Neural-network predictions (not first-principles results).

* L21 YPd$_{2}$In: ML-r2SCAN meta-GGA room-temperature resistivity 23.0 μΩ-cm
* RhBi$_{3}$Te in P2$_{1}$/m: ML-PBEsol+SOC room-temperature resistivity 101 μΩ-cm
* Sc$_{3}$SnO$_{2}$ in C2/c: ML-r2SCAN meta-GGA room-temperature resistivity 50 μΩ-cm
* Hf$_{6}$NbIr$_{5}$ in Cmmm: ML-r2SCAN meta-GGA room-temperature resistivity 22.5 μΩ-cm
* Pd2Ag3Cu in P4/mmm: ML-DFT (PBEsol) room-temperature resistivity 2.56 μΩ-cm
* Ni$_{3}$GeGa$_{4}$ in I4/mmm: ML-r2SCAN meta-GGA room-temperature resistivity 14.8 μΩ-cm
* HfTi$_{12}$CuSn$_{2}$Pd$_{10}$ in Cmmm: ML-r2SCAN meta-GGA room-temperature resistivity 55 μΩ-cm
* LiMg$_{3}$Pb$_{2}$ in C2/m: ML-r2SCAN meta-GGA room-temperature resistivity 39.7 μΩ-cm
* ordered Hf$_{0.375}$Zr$_{2.625}$Si in Pmma: ML-DFT (PBEsol) room-temperature resistivity 155 μΩ-cm
* Ca$_{3}$Nd$_{4}$In$_{8}$Pt in Amm2: ML-r2SCAN meta-GGA room-temperature resistivity 83 μΩ-cm
* Ho$_{4}$SbTe$_{3}$ in P6$_{3}$/mmc: ML-r2SCAN meta-GGA room-temperature resistivity 42.9 μΩ-cm
* Ba$_{4}$Al$_{3}$Sn in C222: ML-r2SCAN meta-GGA room-temperature resistivity 125 μΩ-cm
* NiAuGa in C2/m: ML-r2SCAN meta-GGA room-temperature resistivity 11.6 μΩ-cm
* NaBa$_{2}$C$_{6}$S$_{2}$ in P-3m1: ML-r2SCAN meta-GGA room-temperature resistivity 19.4 μΩ-cm
* Zr$_{4}$AuAg$_{4}$ in C2/m: ML-r2SCAN meta-GGA room-temperature resistivity 42.7 μΩ-cm
* Al$_{5}$Cr$_{2}$Ru$_{10}$W$_{3}$ in P4/mmm: ML-r2SCAN meta-GGA room-temperature resistivity 40.1 μΩ-cm
* KAl2Ge2 in I4/mmm: ML-r2SCAN meta-GGA room-temperature resistivity 32.8 μΩ-cm
* MgRh$_{5}$Al$_{6}$ in Immm: ML-PBEsol+SOC room-temperature resistivity 13.9 μΩ-cm
* hexagonal SmMg₂In₃ in #191: ML-r2SCAN meta-GGA room-temperature resistivity 23.1 μΩ-cm
* Ce$_{5}$Zn$_{2}$Cu$_{3}$Ni$_{3}$Rh$_{2}$ in P-3m1: ML-r2SCAN meta-GGA room-temperature resistivity 89 μΩ-cm
* Ca$_{3}$AcAl$_{2}$Ga$_{6}$ in Ibam: ML-r2SCAN meta-GGA room-temperature resistivity 49 μΩ-cm
* CdSbP in R3m: ML-r2SCAN meta-GGA room-temperature resistivity 44.7 μΩ-cm
* Ta5Ge in Imm2: ML-DFT (PBEsol) room-temperature resistivity 79 μΩ-cm
* VRu$_{2}$ in C222: ML-r2SCAN meta-GGA room-temperature resistivity 27.5 μΩ-cm
* TmCd2 in P6/mmm: ML-r2SCAN meta-GGA room-temperature resistivity 22.2 μΩ-cm
* Lu$_{2}$CdGe$_{2}$ in Pc: ML-r2SCAN meta-GGA room-temperature resistivity 49 μΩ-cm
* ordered Hf$_{2}$Sb$_{0.2}$As$_{0.8}$ in P6/mmm: ML-DFT (PBEsol) room-temperature resistivity 62 μΩ-cm
* La$_{3}$InB$_{2}$IrRh$_{3}$ in P6/mmm: ML-r2SCAN meta-GGA room-temperature resistivity 49 μΩ-cm
* tetragonal CeCo₂Si₂SnIr₁₄ in #123: ML-DFT (PBEsol) room-temperature resistivity 47 μΩ-cm
* YZr2N3 in I4/mmm: ML-r2SCAN meta-GGA room-temperature resistivity 22.1 μΩ-cm
* AgAuHg in P3m1: ML-r2SCAN meta-GGA room-temperature resistivity 8.0 μΩ-cm
* Sc$_{6}$SiN$_{4}$ in I4/mmm: ML-DFT (PBEsol) room-temperature resistivity 29.3 μΩ-cm